RhMg2AgS4 (I-42m), interstitial Ag (Ag_i) diffusion, ion charge: 1, path: the easiest by ML-r2SCAN on a learned potential's paths -> migration barrier 0.15 eV
UNa3O4 (P4212) by ML-r²SCAN -> predicted E_g 1.71 eV
Ga2BiP (I-42d), interstitial Cu by an ML model of the study of a defect (r2SCAN+rVV10, against HSE06's band edges) (remark: further charges may be stable) -> mid-gap defect formation energy in the most favourable chemical-potential limit 1.38 eV
tetragonal CaWO4 (001)/cubic SrTiO3 (100) by ML-r2SCAN+rVV10 with HSE06 band edges -> valence band lineup (CaWO4 measured from SrTiO3) -1.69 eV
ReVY2P (I4mm) by ML-r²SCAN -> formation energy -0.67 eV/atom
ScGaCr2O6 (R3), at 300 K by ML-r2SCAN+U -> phonon thermal conductivity of the isotopically pure crystal 15.2 W/(m·K)
(001) RuCaF6 surface (P-1), from the bulk band edges by ML-r²SCAN -> ionization potential (IP) 7.06 eV
(100) hafnium monosilicide surface (Pnma) by ML-RPBE -> adsorption energy of atomic oxygen at the GGA-RPBE level -1.76 eV
Ir(111) on Sc2Si2O7(110) (thortveitite structure) by ML-r2SCAN+rVV10 with HSE06 band edges -> Φ_Bn 2.47 eV
amorphous Ba0.8Ta0.2O1.11N0.12 on GaN by ML-r2SCAN with hybrid band edges (remark: a learned potential made the glass; this method failed a lab check) -> CBO (barrier for electrons) 1.01 eV
Y0.5Bi0.5Al0.25In0.75O3–Ba0.5Ca0.5ZrO3 heterointerface, coherently strained to (001)-oriented SrTiO3 by an ML model of a dielectric-dependent hybrid + spin-orbit coupling (remark: this method failed a lab check) -> valence band lineup (Y0.5Bi0.5Al0.25In0.75O3 measured from Ba0.5Ca0.5ZrO3) 1.42 eV
amorphous Al2O3 covered by crystalline MoTa, with 2 O/nm² at the interface by ML-r²SCAN (remark: a learned potential made the glass) -> unrelaxed work of adhesion 2.28 J m⁻²
amorphous Y66Si34 oxide by ML-r2SCAN+rVV10 (remark: a learned potential made the glass) -> formation energy per atom -3.58 eV/atom
Zn4HgSi5As10 (P1), As self-interstitial by ML-HSE (remark: further charges may be stable) -> (0/−) charge transition level above the VBM 1.03 eV
(0001) Pt2NiBa3O9 surface (P-3m1) by ML-r²SCAN -> E_vac − E_F 4.37 eV
Nb3Sn on AlAs(001) by ML-r²SCAN -> interfacial energy 0.83 J m⁻²